Rough figures, taken from calculations and perturbed at random.

In approximate hybrid DFT (HSE06), the migration barrier (in all three dimensions) associated with molybdenum hopping between interstitial positions in tetragonal strontium titanate (I4/mcm, 6+ charge state) (remark: In r2SCAN a form with the displaced host atom further from the guest, or the host further rearranged, lies up to 0.1 eV below the lowest compact form) is 3.25 eV.
The value we adopt for the approximate DFT (r2SCAN) migration barrier (in all three dimensions) of Ag migration by the vacancy mechanism in Mo (Im-3m, bcc, on Mo's site, paired with a vacancy of Mo) is about 1.66 eV.
For carbon hopping between interstitial positions in titanium nitride, we find the approximate DFT (r2SCAN) migration barrier (in all three dimensions) to be about 2.1 eV.
Within approximate DFT (r2SCAN), the migration barrier (in all three dimensions) for the indium–vacancy pair moving on the boron sublattice in zincblende boron nitride (F4̄3m, 3- charge state) comes to about 2.93 eV.
The table lists the approximate hybrid DFT (HSE06) migration barrier (within the (0 0 1) plane) for manganese hopping between interstitial positions in tetragonal tin monoxide (P4/nmm, 2+ charge state, unpaired electrons: 5) as 0.45 eV.
Note that the approximate DFT (r2SCAN) migration barrier (in all three dimensions) for He migration by the interstitial mechanism in GaSb (F-43m, zinc-blende, charge 0) is 0.4 eV.
Note that the approximate hybrid DFT (HSE06) migration barrier (in all three dimensions) for N migration by the interstitial mechanism in GaP (F-43m, zinc-blende, charge 0, unpaired electrons: 1) is 1.1 eV.
